{"formula": "Sc in hcp Co at 550 K", "xc": "ML-DFT-r2SCAN", "free energy of segregation to grain boundaries [eV]": -0.72}
{"formula": "V in the Mo matrix (T = 800 K)", "xc": "ML-DFT-r2SCAN", "free energy of segregation to grain boundaries [eV]": -0.01}
{"formula": "Zn in Al at 450 K", "xc": "ML-DFT-r2SCAN", "free energy of segregation to grain boundaries [eV]": -0.16}
{"formula": "Ga in the W matrix (T = 400 K)", "xc": "ML-DFT-r2SCAN", "free energy of segregation to grain boundaries [eV]": -1.02}
{"formula": "Sb in the Cu matrix (T = 650 K)", "xc": "ML-DFT-r2SCAN", "free energy of segregation to grain boundaries [eV]": -0.72}
{"formula": "P in the Cu matrix (T = 550 K)", "xc": "ML-DFT-r2SCAN", "free energy of segregation to grain boundaries [eV]": -0.87}
{"formula": "Te in Cu at 500 K", "xc": "ML-DFT-r2SCAN", "free energy of segregation to grain boundaries [eV]": -0.96}
{"formula": "Bi in the Ni matrix (T = 650 K)", "xc": "ML-DFT-r2SCAN", "free energy of segregation to grain boundaries [eV]": -1.15}
{"formula": "Hf in the Pt matrix (T = 700 K)", "xc": "ML-DFT-r2SCAN", "free energy of segregation to grain boundaries [eV]": -0.04}
{"formula": "N in the Ni matrix (T = 550 K)", "xc": "ML-DFT-r2SCAN", "free energy of segregation to grain boundaries [eV]": -0.87}
{"formula": "Na in the Mo matrix (T = 700 K)", "xc": "ML-DFT-r2SCAN", "free energy of segregation to grain boundaries [eV]": -1.13}
{"formula": "Br in the Ru matrix (T = 450 K)", "xc": "ML-DFT-r2SCAN", "free energy of segregation to grain boundaries [eV]": -1.62}